{"compound": "Os(0001) on top of CaO(001)", "method": "ML-r2SCAN+rVV10 with HSE06 band edges", "electron barrier [eV]": 3.05}
{"compound": "Co(0001) on top of polar orthorhombic hafnia-type HfO₂(100)", "method": "ML-r2SCAN+rVV10 with HSE06 band edges", "electron barrier [eV]": 2.08}
{"compound": "Ir(001) on top of KCl(001)", "method": "ML-r2SCAN+rVV10 with HSE06 band edges", "electron barrier [eV]": 3.19}
{"compound": "Al₃Sc(111) on top of LaPO₄(001)", "method": "ML-r2SCAN+rVV10 with HSE06 band edges", "electron barrier [eV]": 2.57}
{"compound": "Sn(100) on top of HfSiO₄(100)", "method": "ML-r2SCAN+rVV10 with HSE06 band edges", "electron barrier [eV]": 2.50}
{"compound": "Al₃Sc(111) on top of La-terminated La₂SiO₅(010)", "method": "ML-r2SCAN+rVV10 with HSE06 band edges", "electron barrier [eV]": 1.82}
{"compound": "Sb(0001) on top of LiF(110)", "method": "ML-r2SCAN+rVV10 with HSE06 band edges", "electron barrier [eV]": 6.35}
{"compound": "Ca(111) on SrMoO4(001) (scheelite structure)", "method": "ML-r2SCAN+rVV10 with HSE06 band edges", "electron barrier [eV]": 0.46}
{"compound": "Pd(001) on top of K-terminated KMgF₃(001)", "method": "ML-r2SCAN+rVV10 with HSE06 band edges", "electron barrier [eV]": 5.69}
{"compound": "Co(0001) on top of MgTiO₃(101̄4)", "method": "ML-r2SCAN+rVV10 with HSE06 band edges", "electron barrier [eV]": 1.20}
{"compound": "Pt(111) on top of Si₂N₂O(110)", "method": "ML-r2SCAN+rVV10 with HSE06 band edges", "electron barrier [eV]": 4.70}
{"compound": "Sb(0001) on top of rutile-type TiO₂(110)", "method": "ML-r2SCAN+rVV10 with HSE06 band edges", "electron barrier [eV]": 0.61}
{"compound": "TiN(001) on NaCl(001) (rock salt structure)", "method": "ML-r2SCAN+rVV10 with HSE06 band edges", "electron barrier [eV]": 1.65}
{"compound": "Cr(110) on top of BeO(101̄0)", "method": "ML-r2SCAN+rVV10 with HSE06 band edges", "electron barrier [eV]": 4.99}
{"compound": "Y(0001) on top of Ta₃N₅(011)", "method": "ML-r2SCAN+rVV10 with HSE06 band edges", "electron barrier [eV]": 0.12}
{"compound": "CuPd(110) on BeAl2O4(100) (olivine structure)", "method": "ML-r2SCAN+rVV10 with HSE06 band edges", "electron barrier [eV]": 5.52}
{"compound": "Sc(0001) on top of GaN(101̄0)", "method": "ML-r2SCAN+rVV10 with HSE06 band edges", "electron barrier [eV]": 0.84}
{"compound": "Ru(0001) on top of NaF(001)", "method": "ML-r2SCAN+rVV10 with HSE06 band edges", "electron barrier [eV]": 4.35}
{"compound": "AgMg(110) on top of Ta₂O₅(111)", "method": "ML-r2SCAN+rVV10 with HSE06 band edges", "electron barrier [eV]": 0.57}
{"compound": "TiAl(101) on top of LiGaO₂(010)", "method": "ML-r2SCAN+rVV10 with HSE06 band edges", "electron barrier [eV]": 0.81}
{"compound": "TiAl(101) on top of polar orthorhombic hafnia-type HfO₂(100)", "method": "ML-r2SCAN+rVV10 with HSE06 band edges", "electron barrier [eV]": 1.59}
{"compound": "Pb(111) on top of SrMoO₄(001)", "method": "ML-r2SCAN+rVV10 with HSE06 band edges", "electron barrier [eV]": 0.86}
{"compound": "Pt(111) on top of rutile-type TiO₂(101)", "method": "ML-r2SCAN+rVV10 with HSE06 band edges", "electron barrier [eV]": 0.93}
{"compound": "Cd(0001) on top of baddeleyite-type HfO₂(111)", "method": "ML-r2SCAN+rVV10 with HSE06 band edges", "electron barrier [eV]": 1.39}
{"compound": "Cu₃Au(111) on top of YOF(0001)", "method": "ML-r2SCAN+rVV10 with HSE06 band edges", "electron barrier [eV]": 3.47}
{"compound": "Pt3Sn(111) on BaO(001) (rock salt structure)", "method": "ML-r2SCAN+rVV10 with HSE06 band edges", "electron barrier [eV]": 1.70}
{"compound": "TiAl(101) on top of LiF(001)", "method": "ML-r2SCAN+rVV10 with HSE06 band edges", "electron barrier [eV]": 5.19}
{"compound": "Ir(111) on top of LiTaO₃(101̄0)", "method": "ML-r2SCAN+rVV10 with HSE06 band edges", "electron barrier [eV]": 1.98}
{"compound": "La(111) on top of rutile-type SiO₂(100)", "method": "ML-r2SCAN+rVV10 with HSE06 band edges", "electron barrier [eV]": 1.98}
{"compound": "Pb(001) on SnO2(100) (rutile structure)", "method": "ML-r2SCAN+rVV10 with HSE06 band edges", "electron barrier [eV]": -0.71}
{"compound": "Re(0001) on top of YAlO₃(100)", "method": "ML-r2SCAN+rVV10 with HSE06 band edges", "electron barrier [eV]": 3.21}
{"compound": "Cu(001) on top of LaGaO₃(120)", "method": "ML-r2SCAN+rVV10 with HSE06 band edges", "electron barrier [eV]": 2.34}